Machine-learning estimates, not calculations

Task: estimate the ML-predicted HSE06 result for W on the Hf site next to the Zr vacancy in HfZrO4 (Pc) (an ordered alloy).
Answer: complex binding energy, W_Hf(-3) + v_Zr(-4) → W_Hf–v_Zr(-7) -1.18 eV

Q: What does surrogate HSE06 give for one B atom in place of a host Si atom directly beside Ta at a site normally held by Si in β-Si3N4 (remark: shallow levels aren't counted)?
A: The transition level below conduction band (0/-1) is 1.46 eV.

Q: What does ML-HSE06 give for a nearest-neighbor pair of an extra, interstitial N atom and an Al_i interstitial in wurtzite AlN?
A: The defect-pair binding energy for Al_i(+3) + N_i(-1) → Al_i–N_i(+2) is 3.86 eV.

Task: estimate the estimated r2SCAN result for migration of interstitial bromine in Al2O3 (R-3c) (corundum, charge +3).
Answer: diffusion barrier 2.69 eV

Q: What does surrogate HSE06 give for Ba on Hf's site next to Ba on Hf's site in polar orthorhombic HfO2 (Pca21)?
A: The complex binding energy for total charge -2 is 0.91 eV.

Task: estimate the ML-estimated HSE06 result for the 1NN complex of a single Be atom replacing Si with S at a site normally held by Si in 3C-SiC.
Answer: energy gain upon Be_Si(-2) + S_Si(+2) → Be_Si–S_Si(0) 2.08 eV

Task: estimate the ML-HSE06 result for the Mn_i defect adjacent to the Cu interstitial in alpha-quartz GeO2 (remark: shallow levels aren't counted).
Answer: transition level for +1/0 relative to the VBM 3.93 eV

Task: estimate the ML-predicted HSE06 result for vacancy-mediated Nb diffusion in MgO (Fm-3m) (rock-salt, on Mg's site, paired with a vacancy of Mg, charge -2).
Answer: migration enthalpy 2.87 eV

Task: estimate the surrogate HSE06 result for a vacancy of Si next to interstitial Ni in c-Si.
Answer: binding energy of the complex formed via v_Si(-2) + Ni_i(0) → v_Si–Ni_i(-2) 1.5 eV

Task: estimate the ML-estimated HSE06 result for the Ba_B-C_N pair in bulk hexagonal BN (remark: shallow levels aren't counted).
Answer: charge transition level (0/-1) below the conduction band minimum 2.27 eV

Task: estimate the ML-predicted HSE06 result for the first-neighbour pair formed by the Be-on-In substitution and substitutional Zr on the In site in CuAu-I ordered InGaAs2 (P-4m2) (an ordered alloy).
Answer: Fermi-level-dependent binding energy at the conduction band's bottom 0.25 eV

Q: What does ML-HSE06 give for Ba on Zr's site next to Cl on O's site in monoclinic ZrO2 (P21/c) (remark: shallow levels aren't counted)?
A: The transition level below conduction band (-1/-2) is 0.14 eV.

Q: What does surrogate HSE06 give for the nearest-neighbour pair of N occupying one O site and the Ni interstitial in anatase TiO2 (I41/amd)?
A: The E_B (neutral) is 1.95 eV.

Task: estimate the ML-HSE06 result for a single Se atom replacing C in the first coordination shell of Li at a site normally held by C in diamond.
Answer: binding energy (positive if they attract) (Li_C(-2) + Se_C(0) → Li_C–Se_C(-2)) 4.87 eV

Task: estimate the ML-HSE06 result for Li in place of one Ga atom next to a Ga_i interstitial in monoclinic Ga2O3 (remark: shallow levels aren't counted).
Answer: E_C − ε(+2/+1) 3.46 eV

Q: What does estimated HSE06 give for Mo on the La sublattice in the first coordination shell of a single Ag atom replacing La in hexagonal La2O3 (remark: shallow levels aren't counted)?
A: The (+1/0) level measured from the valence band maximum is 2.58 eV.

Task: estimate the ML-estimated HSE06 result for substitutional Be on the W site as a nearest neighbour of Ta at a site normally held by W in 2H-WSe2 (P63/mmc) (remark: shallow levels aren't counted).
Answer: 0/-1 ionization level above the VBM 0.22 eV

Task: estimate the ML-predicted HSE06 result for substitutional Zn on the Si sublattice beside Lu replacing a Si atom in α-quartz SiO2.
Answer: fixed-charge binding energy (q = +1) 2.19 eV

Q: What does surrogate HSE06 give for N occupying one O site next to the Ag_Si substitutional defect in orthorhombic Si2N2O?
A: The energy released by the reaction Ag_Si(-1) + N_O(-1) → Ag_Si–N_O(-2) is 0.74 eV.

Task: estimate the estimated r2SCAN result for Sn on the Ta site paired with a Ta vacancy in rock-salt TaC.
Answer: migration enthalpy 4.86 eV

Task: estimate the ML-predicted HSE06 result for the first-neighbour pair formed by substitutional N on the O site and a single H interstitial in wurtzite BeO (P63mc).
Answer: binding energy when E_F lies at mid-gap 3.11 eV

Task: estimate the ML-estimated HSE06 result for a nearest-neighbor pair of cadmium on the indium site and silver in place of one zinc atom in crystalline InGaZnO4, with Ga and Zn ordered in rows.
Answer: binding energy of the complex formed via Ag_Zn(0) + Cd_In(-1) → Ag_Zn–Cd_In(-1) 0.15 eV

Q: What does estimated HSE06 give for a vacancy of Ca next to interstitial Cu in cubic CaF2?
A: The reaction energy gain for v_Ca(-2) + Cu_i(-1) → v_Ca–Cu_i(-3) is -0.32 eV.